We used a machine-learned model to estimate what the named method would give for every value below; these are not calculations or measurements. Some random noise has been added.

The ML-r2SCAN number for the relaxed work of separation (impurity left on the energetically preferred surface) of the interface between Cr(110) and HfO2(-111) (baddeleyite structure) containing 9.2e14 atoms/cm² of Al (remark: not checked against measurements) is about 1.2 J/m².
System: the nearest-neighbour pair of interstitial Pt and the Cl_O substitutional defect in tetragonal SrTiO3; functional: ML-HSE06; defect-pair binding energy (all species neutral, positive for attraction): about -0.19 eV.
Checked the ML-HSE06 pairing energy (isolated neutral defects minus neutral pair, positive if bound) for W on the Ge sublattice immediately neighbouring the Mg-on-Ge substitution in SiGe and got 1.14 eV.
What does ML-r2SCAN give for the segregation energy per dopant atom of a single In atom replacing Si at the interface of EuSi2 (ThSi2 type) on Si(001) (remark: an idealized interface)? -1.3 eV.
Checked the ML-r2SCAN+rVV10 relaxed separation energy per unit area for an interface holding 6.0 C atoms per square nanometre between Sn(100) and Al2O3(0001) (corundum structure) (remark: this method failed a lab check: a work of adhesion's change between two substrates) and got about 0.7 J/m².
Note that the ML-HSE06 interstitial trapping energy for Ge (Fd-3m) containing an extra Fe atom between lattice sites attached to a dopant-vacancy complex of composition MgV (remark: all defects neutral) is 2.5 eV.
[ML-r2SCAN] The relaxed work of separation (cost per unit area of detaching the film, with the impurity on the more favourable face) for an overlayer of Pt(111) on baddeleyite-type ZrO2(001) with Mg at a dose of 1.1e15 cm^-2 at the buried interface (remark: not checked against measurements) is 1.51 J/m2.
Entry for one C atom in an interstitial position adjacent to substitutional Ru on the Ge site in SiGe, ordered as zinc blende (the real alloy is random): ML-HSE06 binding energy (energy released when two neutral defects form a neutral pair) = about 1.7 eV.
Note that the ML-r2SCAN dopant segregation energy for a single N interstitial at the Ti/SiGe(001) interface (remark: an idealized interface) is -1.71 eV.
For the pair binding energy (energy of the isolated neutral defects minus that of the neutral pair) of a single Pt atom replacing Ce and Bi on the Ce sublattice side by side in CeO2, ML-HSE06 yields 0.4 eV.
